Estimates from a network trained on simulations for materials that may not exist

With ML-r2SCAN meta-GGA, we obtain for SrSn(PO4)2(11-2) surface (C2/m) a filled surface states above valence top of 0.507 eV.
With ML-r2SCAN meta-GGA, we obtain for FeTe2Ir2 (P-42m) an interband ε2 (1.5 eV) of 22.1.